Sr3Si2N3 [Imma, no. 74]; ML-r²SCAN+rVV10 (remark: without LO-TO splitting); ω_max(Γ): 898 cm-1
Ga2MoSbO8 [Cmmm]; ML-r²SCAN+U (remark: without LO-TO splitting); ω_max(Γ): 823 cm-1
HfZr3S6 [C2/m, no. 12]; ML-r²SCAN+rVV10 (remark: without LO-TO splitting); ω_max(Γ): 372 cm-1
Cr3Sn3GeAu11S15 [Cc, no. 9]; ML-r²SCAN+rVV10 (remark: without LO-TO splitting); ω_max(Γ): 418 cm-1
Cs6KSrCu3S6 [I-4m2, no. 119]; ML-r²SCAN+rVV10 (remark: without LO-TO splitting); ω_max(Γ): 361 cm-1
LaScO3 [R3c]; ML-PBE0 (remark: without LO-TO splitting); ω_max(Γ): 688 cm-1
TlBiV2O8 [I-4, no. 82]; ML-r2SCAN (remark: without LO-TO splitting); ω_max(Γ): 844 cm-1
SrFe(PO4)F2 [P21/c]; ML-r²SCAN+U (remark: without LO-TO splitting); ω_max(Γ): 1121 cm-1
Ba3LaTi4O12 [Im-3m, no. 229]; ML-r2SCAN (remark: without LO-TO splitting); ω_max(Γ): 711 cm-1
Cr4SiS8 [F-43m]; ML-r²SCAN+rVV10 (remark: without LO-TO splitting); ω_max(Γ): 454 cm-1
Zn3Al2Se6 [C2, no. 5]; ML-HSEsol (remark: without LO-TO splitting); ω_max(Γ): 388 cm-1
K3Sc6B5S18 [R-3m, no. 166]; ML-r2SCAN (remark: without LO-TO splitting); ω_max(Γ): 853 cm-1
Ca3WO7 [P21/m, no. 11]; ML-r²SCAN+U (remark: without LO-TO splitting); ω_max(Γ): 921 cm-1
potassium peroxodisulfate [P-1, no. 2]; ML-r²SCANh (remark: without LO-TO splitting); ω_max(Γ): 1306 cm-1
BiGa2O4 [P4/nnc, no. 126]; ML-r2SCAN (remark: without LO-TO splitting); ω_max(Γ): 748 cm-1
Zr5Cu3 [P63/mcm, no. 193]; ML-r2SCAN (remark: without LO-TO splitting); ω_max(Γ): 232 cm-1
SrTi2O5 [Pbam, no. 55]; ML-r2SCAN (remark: without LO-TO splitting); ω_max(Γ): 834 cm-1
PbLa6O4(VO4)4 [P-1, no. 2]; ML-HSE06 (remark: without LO-TO splitting); ω_max(Γ): 926 cm-1
NaSnBi3Br12 [R-3, no. 148]; ML-r²SCAN+rVV10 (remark: without LO-TO splitting); ω_max(Γ): 189 cm-1
GeTe2F12 [Pnnm, no. 58]; ML-r2SCAN (remark: without LO-TO splitting); ω_max(Γ): 708 cm-1
LiFeTi2O6 [R3, no. 146]; ML-r²SCAN+U (remark: without LO-TO splitting); ω_max(Γ): 745 cm-1
Li7BiS2 [P3c1, no. 158]; ML-r²SCAN+rVV10 (remark: without LO-TO splitting); ω_max(Γ): 454 cm-1
CsY2TaO6 [I41/a, no. 88]; ML-HSE06 (remark: without LO-TO splitting); ω_max(Γ): 819 cm-1
α-zirconium nitride bromide; ML-r²SCAN+rVV10 (remark: without LO-TO splitting); ω_max(Γ): 650 cm-1
Nb6Zn3Sn6Rh4 [C2/c, no. 15]; ML-r2SCAN (remark: without LO-TO splitting); ω_max(Γ): 265 cm-1
Ba2SiIrS5 [I4/mmm, no. 139]; ML-r²SCAN+rVV10 (remark: without LO-TO splitting); ω_max(Γ): 585 cm-1
Cd2TeS [P-4m2, no. 115]; ML-r²SCAN+rVV10 (remark: without LO-TO splitting); ω_max(Γ): 248 cm-1
Li10Cd2Hg3Ge5Te20 [I-4, no. 82]; ML-r²SCAN+rVV10 (remark: without LO-TO splitting); ω_max(Γ): 348 cm-1
PdMoMnO6 [P42nm, no. 102]; ML-r2SCAN (remark: without LO-TO splitting); ω_max(Γ): 760 cm-1
CoSi3P3 [P21, no. 4]; ML-r2SCAN (remark: without LO-TO splitting); ω_max(Γ): 521 cm-1
Mg6Sn7O20 [P-1]; ML-r2SCAN (remark: without LO-TO splitting); ω_max(Γ): 726 cm-1
Sc3Fe3AuN2 [Pm-3m]; ML-r2SCAN (remark: without LO-TO splitting); ω_max(Γ): 582 cm-1